CdMoSbO6 [P312], at 300 K
functional: ML-r²SCAN+U
kL (no isotope scattering): 4.3 W m-1 K-1

Ta3UK4O12 [Im-3m]
functional: ML-r²SCAN+U
me*: 0.95 m0

SrBeZn3 [I4mm], Zn migration by the interstitial mechanism, path: the easiest
functional: ML-r²SCAN on a learned potential's paths
Em: 0.08 eV

amorphous Hf74B18Al8 oxide
functional: ML-r²SCAN+rVV10
remark: a learned potential made the glass
material density: 8.06 g cm⁻³

ordered Ga0.75In0.25N [Cm]
functional: an ML model of an optimally tuned hybrid with spin-orbit coupling
predicted energy gap: 2.37 eV

MgPb3O4 [P-62c], (10-10) surface
functional: ML-r2SCAN meta-GGA
specific surface energy: 0.31 J m-2

PdTeSe [P-3m1], (0001) slab
functional: ML-r2SCAN meta-GGA
WF: 5.00 eV

SnPd8V2 [C2/m], (20-3) slab
functional: ML-r2SCAN meta-GGA
WF: 4.62 eV

ErAs in contact with Ge(110)
functional: ML-r²SCAN with HSE06 band edges
remark: this method failed a lab check; 4f levels left out
electron injection barrier: 0.50 eV

Tc3Sc on amorphous ZrO2
functional: ML-r2SCAN meta-GGA
remark: a learned potential made the glass; this method failed a lab check
effective workfunction Φ_eff: 3.81 eV

SnNH3Cl2 [Cm]
functional: ML-rev-vdW-DF2
predicted energy gap: 2.70 eV

Y2Ag2Sn3 [Cmcm]
functional: ML-r2SCAN meta-GGA
predicted energy gap: 0.00 eV

Sr2CsCl5 [I4/mcm]
functional: ML-r²SCAN+rVV10
remark: without LO-TO splitting
maximum zone-center phonon frequency (no LO-TO splitting): 227 cm^-1

In2Se2S [I41md], Sn_In
functional: ML-r²SCAN+rVV10 with HSE06 band edges
remark: further charges may be stable
ε(0/+1) − Ev: 1.57 eV

Ho3Po3Te2Ir [I4cm]
functional: ML-r²SCAN+rVV10
compression modulus: 56 GPa

Fddd TiSi2(010) on P-3m1 BaMg2Sb2(0001)
functional: ML-r²SCAN+rVV10 with HSE06 band edges
remark: this method failed a lab check
electron injection barrier: 0.43 eV

YInP2O8 [I-4m2]
functional: ML-r2SCAN meta-GGA
G: 67 GPa

Ta4Ba4Cs5O16 [Cmcm]
functional: ML-r²SCAN+rVV10
heat of formation: -2.90 eV per atom

Pb(111)/single-layer Bi2Se3 contact
functional: ML-r²SCAN+rVV10
unrelaxed work of separation W_sep: 0.45 J m-2

Sb2As2OSe2S3 [P-1]
functional: ML-r²SCAN+D4
compression modulus: 18.4 GPa

SrTe(100) covered by Ti3O(10-10)
functional: ML-r²SCAN+rVV10
remark: this method failed a lab check
ideal work of separation: 1.22 J m-2

Ag2Ho4Y18Sr3 [Amm2]
functional: ML-r2SCAN meta-GGA
remark: 4f levels left out
predicted energy gap: 0.00 eV

Bi2FeAlO6 [P1]
functional: ML-r²SCAN+U, with HSE06's ε∞
ε(0): 36.4

β-Co, single sulfur impurity atom
functional: ML-r2SCAN meta-GGA
heat of solution ΔH_sol from the pure element: 0.73 eV

HfN on AlAs(001)
functional: ML-r2SCAN meta-GGA
interfacial energy per unit area (γ_int): 1.01 J m-2

Sn2Pd3As [Cmc21]
functional: ML-r2SCAN meta-GGA
heat of formation: -0.44 eV per atom

Cd2AuAg [Fm-3m]
functional: ML-r2SCAN meta-GGA
free-carrier plasma frequency: 8.98 eV

V2RbAsO8 [P-3], temperature: 300
functional: ML-r2SCAN meta-GGA
r2SCAN-BTE orientationally averaged lattice thermal conductivity at room temperature in the isotopically pure limit: 1.58 W m-1 K-1

Sn2Tb6AsSe3 [C2/m]
functional: ML-r²SCAN+rVV10
free-carrier plasma frequency: 3.07 eV

Co2BeO4 [Fd-3m]
functional: ML-r²SCAN+U
G: 143 GPa

olivine-type SnMg2S4
functional: ML-r2SCAN meta-GGA
r2SCAN-BTE orientationally averaged lattice thermal conductivity at room temperature in the isotopically pure limit: 2.91 W m-1 K-1

amorphous Al59Zr23La10Nb8 oxide
functional: ML-r²SCAN+rVV10
remark: a learned potential made the glass
material density: 4.37 g cm⁻³